Learned estimates of DFT results.

ML-r2SCAN with hybrid band edges run on amorphous Al0.9Sr0.1O1.45 in contact with GaN (remark: a learned potential made the glass; this method failed a lab check) finished: electron injection barrier = 2.51 eV
ML-r2SCAN+rVV10 with HSE06 band edges run on I4/mmm Dy2O2Te(103) on P-3m1 BaMg2Sb2(0001), fit 2 (remark: 4f levels left out) finished: valence band offset ΔEv (positive if lower in BaMg2Sb2) = -0.67 eV